According to ML-r2SCAN, ZrTiC in No. 59 has a spectral width of the hyperbolic regime of 0.00 eV. According to ML-r2SCAN, NiCu2Zn2 in No. 166 has a spectral width of the hyperbolic regime of 0.00 eV.